Estimated by a model fitted to DFT

## Im-3m Cr(111) on Pm-3m ZrRu(110)
ML-r2SCAN+rVV10 results
work per unit area to separate the interface into two free surfaces: 3.61 J/m2

## rhombohedral LaCuO<sub>3</sub>(11-20)/orthorhombic YF<sub>3</sub>(010) stack
ML-r2SCAN+rVV10 results
remark: this method failed a lab check: work of separation
work per unit area to separate the interface into two free surfaces: 0.92 J/m2